Estimates, from a fitted model

Each compound, then its ML-estimated modulus of rigidity [gigapascals]
YInNi4 intermetallic = 54
Ni4Sb10.3Sn1.7 = 40.4
Co10Fe2Y intermetallic = 62
Mn2Ag intermetallic = 46.7
titanium silver aluminum carbide (Ti3Ag0.11Al0.99C1.8) = 121
La2BaCo2O7 (space group I4/mmm) = 69
Fe2SiAs2O10 = 39.6
Ba3Au2O6 (space group Cc) = 33.5
Sr(TaF6)F (space group #2) = 26.4
Al0.53Pt3.47 intermetallic = 74
Ni2.9488Pd0.0912Al0.88Ta0.08 intermetallic = 81
Na0.94Li0.06 intermetallic = 2.25
Lu0.96Pr0.04 intermetallic = 28.0
cadmium cobalt fluoride (Cd0.95Co0.05F2) (space group #225) = 31.6
Mg2GeH2O5 = 39.0
cadmium molybdenum selenide (CdMoSe) = 35.9
Cd2Ge (space group Fm-3m) = 25.5
manganese aluminum carbide (Mn4Al2C3) = 94
barium strontium antimonide (Ba2SrSb2) = 14.2
Ti3Si0.12Ge0.88C2 = 134
scandium aluminum cobalt fluoride (Sc5Al2CoF24) = 45.5
Mn3Y2(TiO4)3 = 71
P0.05Ta0.95As = 101
gadolinium rhodium tungsten oxide (Gd2Rh3W4O3) = 76